Crystal; Symmetry; Theory; Result
Ba₅SrHf₂V₄Au₄; C2/m; ML-r²SCAN; free-carrier plasma frequency 1.64 eV
Ti4Co3Rh; R-3m; ML-r²SCAN; free-carrier plasma frequency 3.41 eV
MnIrGa; Pnma; ML-r²SCAN; free-carrier plasma frequency 3.01 eV
BaTi₆AuC₅; F4̄3m; ML-r²SCAN; free-carrier plasma frequency 2.27 eV
LiZr₂S₃; P6₃/mmc; ML-r²SCAN; free-carrier plasma frequency 2.89 eV
Y₃Ti₃Ir₂Pd₃Pt; Cmmm; ML-r²SCAN; free-carrier plasma frequency 3.04 eV
HfZrCuSi₄; Cmcm; ML-r²SCAN; free-carrier plasma frequency 3.67 eV
La₂SnS₅; Pbam; ML-r²SCAN; free-carrier plasma frequency 0.31 eV
BaSr₄Pt; I4/mcm; ML-r²SCAN; free-carrier plasma frequency 1.99 eV
Y₂MnBBi; Cmm2; ML-r²SCAN; free-carrier plasma frequency 1.80 eV
Ag2Pt9Mg; P4/mmm; ML-r²SCAN; free-carrier plasma frequency 5.47 eV
LaPd₄In₂Al; R3̄m; ML-r²SCAN; free-carrier plasma frequency 5.15 eV
Sr₃Y₂TaN₆; Amm2; ML-r²SCAN; free-carrier plasma frequency 1.60 eV
Y₃HgS; Pnma; ML-r²SCAN; free-carrier plasma frequency 1.98 eV
ZrHfSi₄; P1; ML-r²SCAN; free-carrier plasma frequency 3.82 eV
Hf3Zr2Ga13Cu2; Cm; ML-r2SCAN, from the Fermi surface; mean plasma frequency 3.74 eV
CoInSn; Pnma; ML-r²SCAN; free-carrier plasma frequency 2.95 eV
LaPtGaN; P4/nmm; ML-r²SCAN; free-carrier plasma frequency 4.20 eV
AcRh₂Sn₂; P4/nmm; ML-r²SCAN; free-carrier plasma frequency 3.76 eV
Ca₃Zn₂Ge₃; Cmcm; ML-r²SCAN; free-carrier plasma frequency 1.44 eV
LaIn5; Pm-3n; ML-r²SCAN; free-carrier plasma frequency 5.32 eV
ScPt₂FeGa; I4̄m2; ML-r²SCAN; free-carrier plasma frequency 3.76 eV
Ga₂BiAs; P4̄m2; ML-r2SCAN+rVV10; free-carrier plasma frequency 0.95 eV
CaPd5Au6; Cmmm; ML-r²SCAN; free-carrier plasma frequency 4.82 eV